Estimates from a network trained on simulations for known or invented materials:

| crystal | symmetry | system | functional | remark | result |
|---|---|---|---|---|---|
| monoclinic ScHf7W4C12 | No. 6 | neutral Hf vacancy defect (VHf), Hf-rich | ML-DFT (r2SCAN) | - | formation energy E_f 5.67 eV |
| hexagonal Ba2Sr4CaC11 | No. 190 | - | ML-DFT (r2SCAN) | - | bulk modulus B0 63 GPa |
| amorphous Ca61Al22Co17 oxide | - | - | ML-DFT (r2SCAN) | a learned potential made the glass | static relative permittivity 12.4 |
| tetragonal HgB4As4Se | No. 82 | (210) face | ML-r²SCAN+rVV10 | - | specific surface energy 0.84 J/m² |
| tetragonal HoZnPO | No. 129 | - | ML-DFT (r2SCAN) | - | formation energy from the elements -2.10 eV atom⁻¹ |
| tetragonal CaGeAs2 | No. 122 | O replacing As (OAs) | ML-r²SCAN+rVV10 with HSE06 band edges | further charges may be stable | ε(+1/0) − Ev 0.26 eV |
| Lu4Ir7Si6 | Im-3m | - | ML-DFT (r2SCAN) | - | orientation-averaged linear expansion coefficient α(300 K) 7.7 10⁻⁶/K |
| a-Si0.74Bi0.14B0.12O1.36N0.34 | - | - | ML-DFT (r2SCAN) | a learned potential made the glass | static relative permittivity 6.25 |
| Sn2Ge | C2/m | (010) surface | ML-DFT (r2SCAN) | - | vacuum work function 4.50 eV |
| monoclinic MnCd3Ag2Bi2Te8 | No. 3 | - | ML-r²SCAN+rVV10 | - | formation energy from the elements -0.31 eV atom⁻¹ |
| W2CoB2 | Immm | (112) surface | ML-BEEF-vdW, on RPBE's structures | - | OOH adsorption energy (BEEF-vdW) 2.42 eV |
| Sr3Ir | Pnma | (010) surface | ML-DFT (r2SCAN) | - | vacuum work function 2.50 eV |
| In0.5625Al0.4375As0.375Sb0.625/Ga0.5625Al0.4375Sb heterojunction grown on In0.375Al0.625As(001) | - | - | ML-HSE06+SOC | this method failed a lab check | valence band lineup (In0.5625Al0.4375As0.375Sb0.625 measured from Al0.4375Ga0.5625Sb) -0.16 eV |
| a-Ge17Sb21Te33Se29 (at.%) | - | - | ML-r²SCAN+rVV10 | a learned potential made the glass | modulus of elasticity 19.6 GPa |
| rhombohedral Si2Te3 | No. 166 | (10-17) face | ML-r²SCAN+rVV10 | - | vacuum work function 4.78 eV |
| monoclinic La2OCl3 | No. 12 | neutral La vacancy defect (VLa), La-rich | ML-DFT (r2SCAN) | - | formation energy E_f 2.73 eV |